{"compound": "Bi7In7C2Cl48", "space_group": "P3m1, trigonal", "method": "ML-r²SCAN+rVV10 shifted to the HSE06 gap", "direct absorption at 589 nm [per μm]": 0}
{"compound": "Pt2O2Te3Se4Cl8", "space_group": "P-1, triclinic", "method": "ML-r²SCAN+U+rVV10 shifted to the HSE06 gap", "direct absorption at 589 nm [per μm]": 0}
{"compound": "Li2S2O7", "space_group": "P-1, triclinic", "method": "ML-r²SCAN shifted to the HSE06 gap", "direct absorption at 589 nm [per μm]": 0}
{"compound": "NiIr2O6Se", "space_group": "C2/c, monoclinic", "method": "ML-r²SCAN+U shifted to the HSE06 gap", "direct absorption at 589 nm [per μm]": 20}
{"compound": "C3H12Li2N6O7S", "space_group": "C2/c", "method": "ML-r²SCAN+rVV10 shifted to the HSE06 gap", "direct absorption at 589 nm [per μm]": 0}
{"compound": "CuHg2BaF8", "space_group": "P-1, triclinic", "method": "ML-r²SCAN shifted to the HSE06 gap", "direct absorption at 589 nm [per μm]": 0}
{"compound": "BaGeP2", "space_group": "I-42d, tetragonal", "method": "ML-r²SCAN shifted to the HSE06 gap", "direct absorption at 589 nm [per μm]": 1}
{"compound": "C2H20CdN6O12Cr2", "space_group": "P-1, triclinic", "method": "ML-r²SCAN+rVV10 shifted to the HSE06 gap", "direct absorption at 589 nm [per μm]": 0}
{"compound": "C14H24N6Co2", "space_group": "P-1, triclinic", "method": "ML-r²SCAN+rVV10 shifted to the HSE06 gap", "direct absorption at 589 nm [per μm]": 0}
{"compound": "PHO2", "space_group": "Pna2_1, orthorhombic", "method": "ML-r²SCAN+rVV10 shifted to the HSE06 gap", "direct absorption at 589 nm [per μm]": 0}
{"compound": "Tl2AsCl5", "space_group": "Cmcm, orthorhombic", "method": "ML-r²SCAN+rVV10 shifted to the HSE06 gap", "direct absorption at 589 nm [per μm]": 0}
{"compound": "ScO2", "space_group": "C2/m, monoclinic", "method": "ML-r²SCAN shifted to the HSE06 gap", "direct absorption at 589 nm [per μm]": 0}
{"compound": "NdNaP4O12", "space_group": "C2/c, monoclinic", "method": "ML-r²SCAN shifted to the HSE06 gap", "direct absorption at 589 nm [per μm]": 0}
{"compound": "MnSrF6", "space_group": "Fm-3m, cubic", "method": "ML-r²SCAN+U shifted to the HSE06 gap", "direct absorption at 589 nm [per μm]": 0}
{"compound": "Rb3B2F9", "space_group": "P6_3/mmc, hexagonal", "method": "ML-r²SCAN+rVV10 shifted to the HSE06 gap", "direct absorption at 589 nm [per μm]": 0}
{"compound": "Zn4B6O13", "space_group": "I-43m", "method": "ML-r²SCAN shifted to the HSE06 gap", "direct absorption at 589 nm [per μm]": 0}
{"compound": "SrPb2O2IBr", "space_group": "Cm, monoclinic", "method": "ML-r²SCAN+rVV10 shifted to the HSE06 gap", "direct absorption at 589 nm [per μm]": 0}
{"compound": "Al12Ag13LaO26", "space_group": "P-1, triclinic", "method": "ML-r²SCAN shifted to the HSE06 gap", "direct absorption at 589 nm [per μm]": 0}
{"compound": "Ca3Cd11Te2Se12", "space_group": "Immm", "method": "ML-r²SCAN+rVV10 shifted to the HSE06 gap", "direct absorption at 589 nm [per μm]": 4}
{"compound": "ZrLaF7", "space_group": "P2_1, monoclinic", "method": "ML-r²SCAN shifted to the HSE06 gap", "direct absorption at 589 nm [per μm]": 0}
{"compound": "CdPu2Li4SrCl16", "space_group": "P-1, triclinic", "method": "ML-r²SCAN+rVV10 shifted to the HSE06 gap", "direct absorption at 589 nm [per μm]": 0}
{"compound": "VBaRbS4", "space_group": "Pnma, orthorhombic", "method": "ML-r²SCAN+rVV10 shifted to the HSE06 gap", "direct absorption at 589 nm [per μm]": 0}
{"compound": "SrB2O2(OH)4", "space_group": "P1", "method": "ML-r²SCAN shifted to the HSE06 gap", "direct absorption at 589 nm [per μm]": 0}
{"compound": "Mg9Ge2S8", "space_group": "R3m, rhombohedral", "method": "ML-r²SCAN+rVV10 shifted to the HSE06 gap", "direct absorption at 589 nm [per μm]": 1}